Formula  Space group  Case  Theory  Remark  Result
Ba2Bi2O5  P21/c  point defect Pb_Bi, growth conditions most conducive to defect formation  ML-r²SCAN with HSE06 band edges  further charges may be stable  formation energy with the Fermi level at midgap 0.19 eV
Sc5Co4Si6  Immm  -  ML-GGA-PBEsol  -  shear modulus G 92 GPa
NiCO3  R-3c  Nb on Ni's site  ML-DD-RSH-CAM  further charges may be stable  (0/−1) defect level above the top of the valence band 6.24 eV
La2O2S (lanthanum oxysulphide)  P-3m1  point defect Cl_S  ML-HSE06 hybrid DFT  further charges may be stable  (0/−1) defect level above the top of the valence band 4.10 eV